These calculated values have been blurred a little, so none is exact

approximate HSE06 gives the 1NN complex of the V_O defect with B at a site normally held by Si in HfSiO4 in I41/amd a pair binding energy (B_Si(-1) + v_O(0) → B_Si–v_O(-1)) of -0.92 eV.
approximate HSE06 gives a H atom at an interstitial site beside a Ti atom occupying a Hf site in polar orthorhombic HfO2 (remark: some electrons of Ti_Hf–H_i(-6) may be the host's own; Ti_Hf–H_i(-6) may not be converged) a complex binding energy with E_F at the conduction band's bottom of 0.42 eV.
approximate HSE06 gives the Si vacancy next to substitutional Zn on the Si site in diamond cubic Si in Fd-3m (remark: the host may rearrange around v_Si(-2)) a pair binding energy for a Fermi level at the conduction band's bottom of 1.2 eV.
approximate HSE06 gives a complex of Al at a Ti site and a F atom occupying an O site in antiferrodistortive SrTiO3 (remark: sensitive to the host's soft mode; the perfect host can distort, which the reference lacks) a binding energy when E_F lies at mid-gap of -0.25 eV.
approximate HSE06 predicts that La on the Ca sublattice as a nearest neighbour of an empty Ca lattice site in CaF2 in Fm-3m (remark: the host may rearrange around v_Ca(0)) has a neutral complex dissociation energy of 7.68 eV.
approximate HSE06 gives a K_Sn substitution paired with potassium on the tin site in litharge-type SnO a charge-conserving binding energy for K_Sn(-1) + K_Sn(-1) → K_Sn–K_Sn(-2) of -0.49 eV.
approximate HSE06 predicts that Mn on Ga's site next to Zn on Ga's site in wurtzite GaN in P63mc has a charge-neutral pair binding energy of 1.27 eV.
approximate HSE06 gives Sc in place of one Si atom beside a B_C substitution in 4H-SiC (remark: B_C–Sc_Si(+3) can rearrange into a lower defect; B_C–Sc_Si(+3) has rearranged away from the named sites; B_C–Sc_Si can rearrange into a lower defect) a binding energy at E_F = the valence band's top of 2 eV.
approximate HSE06 gives Sn on the Ga sublattice directly beside a vacant O site in crystalline InGaZnO4, with Ga and Zn ordered in rows a reaction energy gain for Sn_Ga(+1) + v_O(+2) → Sn_Ga–v_O(+3) of -1.85 eV.
approximate HSE06 predicts that a nitrogen interstitial beside oxygen in place of one nitrogen atom in wurtzite AlN (remark: O_N–N_i(-2) has rearranged away from the named sites) has an energy released by the reaction O_N(+1) + N_i(-3) → O_N–N_i(-2) of 4.45 eV.
approximate HSE06 gives substitutional C on the N site in the first coordination shell of a single N vacancy in bulk hexagonal BN (remark: C_N–v_N(-1) has rearranged away from the named sites) a binding energy for C_N(-1) + v_N(0) → C_N–v_N(-1) of 0.67 eV.
approximate HSE06 gives a Zn atom occupying an Al site paired with a H atom at an interstitial site in α-Al2O3 an energy gain upon Zn_Al(0) + H_i(+1) → Zn_Al–H_i(+1) of 0.39 eV.
approximate HSE06 predicts that the Al_Ga-Fe_Ga pair in beta-Ga2O3 in C2/m has a complex binding energy, Al_Ga(0) + Fe_Ga(+1) → Al_Ga–Fe_Ga(+1) of -0.24 eV.
approximate HSE06 gives B on the Ga sublattice in the first coordination shell of Mg on the Ga sublattice in zinc-blende GaAs a binding energy, neutral complex from neutral partners of 0.05 eV.
approximate HSE06 gives a single N atom replacing O and the Mg vacancy side by side in rock-salt MgO (remark: N_O–v_Mg can rearrange into a lower defect) a binding energy (attraction positive) for N_O(0) + v_Mg(-2) → N_O–v_Mg(-2) of 0.39 eV.
approximate HSE06 predicts that P on the Ge sublattice directly beside Si at a site normally held by Ge in diamond-cubic Ge in Fd-3m has an energy released by the reaction P_Ge(+1) + Si_Ge(0) → P_Ge–Si_Ge(+1) of -0.06 eV.
approximate HSE06 predicts that the nearest-neighbour pair of O at a site normally held by P and the O-on-P substitution in 3C-GaP has a fixed-charge binding energy for O_P(+1) + O_P(+1) → O_P–O_P(+2) of 0.28 eV.
approximate HSE06 gives a single Si atom replacing La immediately neighbouring F occupying one O site in A-La2O3 (remark: some electrons of F_O–Si_La(-5) may be the host's own; F_O–Si_La(-5) may not be converged; the host may rearrange around F_O–Si_La(-5)) a fixed-charge binding energy (q = -5) of 2.21 eV.
approximate HSE06 gives the O vacancy paired with the O vacancy in bixbyite Sc2O3 a binding energy (positive if they attract) (v_O(+1) + v_O(+1) → v_O–v_O(+2)) of -0.02 eV.
approximate HSE06 gives the first-neighbour pair formed by one C atom in place of a host O atom and Ta occupying one Zr site in monoclinic ZrO2 a binding energy for all-neutral constituents of 1.91 eV.
approximate HSE06 gives Be on C's site next to O on C's site in C in Fd-3m a Fermi-level-dependent binding energy at the conduction band's bottom of 1.37 eV.
approximate HSE06 gives the Ta_W-V_W complex in bulk 2H-WSe2 a neutral binding energy of 0.38 eV.
approximate HSE06 gives F in place of one O atom paired with substitutional N on the O sublattice in rutile SnO2 in P42/mnm a binding energy (positive if they attract) (between neutral defects) of 1.55 eV.
approximate HSE06 gives Sc on Hf's site next to Y on Zr's site in HfZrO4 in Pc (an ordered alloy) (remark: the host may rearrange around Sc_Hf–Y_Zr(+1); the host may rearrange around Sc_Hf(+1)) a charge-conserving binding energy for Sc_Hf(+1) + Y_Zr(0) → Sc_Hf–Y_Zr(+1) of 0.88 eV.